# Estimates from a network trained on simulations for known or invented materials (not calculations)

Crystal & Space group & Case & Method & Remark & Result \\
\hline
V3Mo3O4F14 & #1 & - & ML-r2SCAN+U & - & hole effective mass 8.1 m_e \\
Sr2Cu2Al & #166 & - & ML-r2SCAN & - & B0 29.3 GPa \\
Pa-3 CoS2(100) on F-43m InAs(100) & - & - & ML-r2SCAN+rVV10 with HSE06 band edges & this method failed a lab check & φBn -0.08 eV \\
Y3Rh2Ge3 & #63 & - & ML-r2SCAN & - & heat of formation -1.03 eV/atom \\
InSb0.875P0.125/In0.4375Al0.5625As0.125Sb0.875, strained to InP0.125Sb0.875 (110) & - & - & ML-HSE06+SOC & this method failed a lab check & valence band offset Ev(first layer) − Ev(second layer) 0.13 eV \\
amorphous ZrO2/Ga2AsSb insulator-semiconductor interface & - & - & ML-r2SCAN with hybrid band edges & a learned potential made the glass; this method failed a lab check & conduction band offset (barrier for electrons) 1.93 eV \\
SiGe2 (11-22) & #164 & - & ML-r2SCAN & - & WF 4.74 eV \\
NbS2I2 homobilayer & - & - & ML-r2SCAN+rVV10 & this method failed a lab check & work of adhesion 0.225 J m-2 \\
K8NNb7O24 & #2 & - & ML-r2SCAN & - & electronic part of the relative permittivity (εel) 3.26 \\
La5Pd2Ga3 & Cmcm & - & ML-r2SCAN & - & heat of formation -0.70 eV/atom \\
BaSrCa3SF8 & P-3m1 & F migration by the vacancy mechanism, charge: 2, path: the easiest & ML-r2SCAN on a learned potential's paths & - & barrier height for migration 0.53 eV \\
amorphous Ge–Mg–Sc–O–N (28.8 at.% Ge, 4.9 at.% Mg, 4.2 at.% Sc, 49.1 at.% O and 13.1 at.% N) & - & - & ML-r2SCAN & a learned potential made the glass & formation energy -1.97 eV/atom \\
Y2RuAg & #123 & - & ML-r2SCAN & - & unscreened plasma frequency 4.93 eV \\
Rb36TlCl39 & #25 & - & ML-r2SCAN+rVV10 & - & shear modulus 8.1 GPa \\
Ga0.0625Al0.9375As/Al0.0625Ga0.9375As0.5Sb0.5, strained to InP (001) & - & - & ML-HSE06+SOC & this method failed a lab check & conduction band offset Ec(second layer) − Ec(first layer) -0.06 eV \\
Mg2Be2HgS5 & I-42m & S on Be's site, in the growth that favours it most & ML-r2SCAN+rVV10 with HSE06 band edges & further charges may be stable & E_form (EF at midgap) 2.07 eV \\
amorphous FeCoSiP (atomic ratio Fe:Co:Si:P = 40:30:11:19) & - & - & ML-r2SCAN & a learned potential made the glass; the modulus is about 15% above a fully relaxed glass's & modulus of elasticity 165 GPa \\
NiPt3Al2 & #65 & - & ML-r2SCAN & - & heat of formation -0.83 eV/atom \\
Ca2Ce2Al2VO11 (10-11) & #173 & - & ML-r2SCAN+rVV10 & - & ionization potential 4.71 eV \\
YInO3 & P63cm & (11-20) surface & ML-r2SCAN & - & ionization potential 5.95 eV \\
amorphous ZrO2 with a crystalline Cd3Tc overlayer, with 2 interfacial O atoms per nm² & - & - & ML-r2SCAN & a learned potential made the glass & unrelaxed work of separation 1.82 J m-2 \\
interface between Ru(0001) and LaGaO3(100) (orthorhombic perovskite type) & - & - & ML-r2SCAN+rVV10 with HSE06 band edges & - & φBn 2.13 eV \\
amorphous Zr–Si–O–N (25 at.% Zr, 13.5 at.% Si, 30.8 at.% O and 30.8 at.% N) & - & - & ML-r2SCAN+rVV10 & a learned potential made the glass & density 4.76 g/cm^3 \\
V3AuN & Cmmm & neutral N vacancy, N-rich & ML-r2SCAN & - & E_form 3.82 eV \\